Neural-network predictions for real and hypothetical materials (not calculations).

[ML-r2SCAN meta-GGA] Ni2Sn2Bi4As2O15 (space group P-1) (remark: without LO-TO splitting): highest optical phonon frequency at Γ = 749 cm-1
[ML-r2SCAN meta-GGA] La5Sc3O12 (space group I212121) (remark: without LO-TO splitting): highest optical phonon frequency at Γ = 613 cm-1